| Formula | Space group | System | Method | Remark | Result |
|---|---|---|---|---|---|
| Mg2VPt2Ag intermetallic | No. 123 | - | ML-DFT-r2SCAN | - | room-temperature resistivity 13 μΩ-cm |
| Cu2CdGeTe2S2 | No. 5 | H interstitial defect (H_i), under the most favorable growth conditions for the defect | ML-r2SCAN with HSE06 band edges | further charges may be stable | defect formation energy at mid-gap 1.6 eV |
| KCuO2 (010) grown on Ag2GeS3 (010) | - | - | ML-r2SCAN+rVV10 | this method failed a lab check | work of separation W_sep 0.2 J/m² |
| arsenene monolayer/Ag (100) interface | - | - | ML-r2SCAN+rVV10 with HSE06 band edges | this method failed a lab check | n-type barrier height 0.5 eV |
| magnesium zinc oxide (Mg3ZnO4) | No. 215 | Dy-for-Mg substitution (DyMg) | ML-r2SCAN with HSE06 band edges | further charges may be stable; 4f levels left out | transition level ε(+/0) measured from the VBM 4.3 eV |
| MoSSe monolayer (Se side down)/Nb2CS2 interface | - | - | ML-r2SCAN+rVV10 | - | Wad (unrelaxed) 0.4 J/m² |
| amorphous HfO2 with a CdZr metal gate | - | - | ML-DFT-r2SCAN | a learned potential made the glass | W_sep (unrelaxed) 1.8 J/m² |
| hafnium sulfide (HfS3) | No. 11 | P-for-S substitution (PS) | ML-DD-RSH-CAM | further charges may be stable | transition level ε(0/−) measured from the VBM 1.5 eV |
| PtSe2 monolayer/As (0001) interface | - | - | ML-r2SCAN+rVV10 with HSE06 band edges | this method failed a lab check | n-type barrier height 0.4 eV |
| Pb (111) in contact with TaN-terminated TaN (0001) (ε-TaN structure) | - | - | ML-r2SCAN+rVV10 | this method failed a lab check | work of separation W_sep 1.1 J/m² |
| magnesium zinc sulfide (MgZn3S4) | No. 121 | S vacancy (VS) | ML-DFT-HSE06 | further charges may be stable | transition level ε(0/−) measured from the VBM 3.3 eV |
| InAlO2 | I4mm | - | ML-DFT-r2SCAN | - | hole effective mass mh* 0.7 m_0 |
| iron indium nitride (Fe3In4N2) | No. 164 | - | ML-DFT-r2SCAN | - | estimated E_gap 0.0 eV |
| TiNiBi intermetallic | No. 129 | (001) surface plane | ML-DFT-r2SCAN | - | work function φ 4.2 eV |
| Sc4Os3In | Cmmm | (021) surface | ML-DFT-r2SCAN | - | work function φ 3.6 eV |
| gold aluminum gallium oxide (AuAl7Ga24O48) | No. 1 | - | ML-DFT-HSE06 | - | estimated E_gap 2.4 eV |
| a-ZrO2-GeO2-SiO2 (molar ratio 62:28:10) | - | - | ML-r2SCAN+rVV10 | a learned potential made the glass | density 4.8 g/cm3 |
| amorphous Y36Al27La27Sr10 oxynitride with 95% N | - | - | ML-r2SCAN with HSE06's shift | a learned potential made the glass; this method failed a lab check | estimated Tauc gap 2.7 eV |
| (001) W2SeS3 surface | No. 14 | - | ML-DFT-r2SCAN | - | IP 5.5 eV |
| Cr2ZrO7 | Pnnm | (010) surface, from the bulk band edges | ML-DFT-HSE06 | - | IP 8.2 eV |
| CrIrPt2 intermetallic | No. 123 | - | ML-DFT-r2SCAN | - | plasma frequency 6.4 eV |
| thorium nickel silicide (Th3Ni3Si4) | No. 220 | (110) surface plane | an ML model of the study of adsorption in HSE06+D4 (starting from r2SCAN's structures) | - | E_ads(H) from HSE06+D4 -0.9 eV |
| Pm-3m NiAl(110) on Pm-3m MgAu(111), fit 3 | - | - | ML-r2SCAN+rVV10 | this method failed a lab check | work of separation W_sep 2.2 J/m² |
| Nb4O5 (100) grown on AlInP2 (100) [zincblende (110)] | - | - | ML-r2SCAN+rVV10 | this method failed a lab check | work of separation W_sep 2.3 J/m² |